Surrogate-model predictions

ML-predicted r²SCAN+rVV10 run on Ti₃InN(100) (Pm-3m) on top of PtSb(10-10) (P6₃/mmc) finished: work of separation = 2.2 J/m²
ML-predicted r²SCAN+rVV10 run on La(0001) (P6₃/mmc) on top of GaS(0001) (P6₃/mmc) (remark: this method failed a lab check: work of separation) finished: work of separation = 1.1 J/m²
ML-predicted r²SCAN+rVV10 run on YSi₂(11-20) (P6/mmm) on top of Sr₄P₂O(001) (I4/mmm) (remark: this method failed a lab check: work of separation) finished: work of separation = 0.7 J/m²
ML-predicted r²SCAN+rVV10 run on ZnF₂(100) (P4₂/mnm) on top of Zr₂N₂S(0001) (P6₃/mmc) finished: work of separation = 1.3 J/m²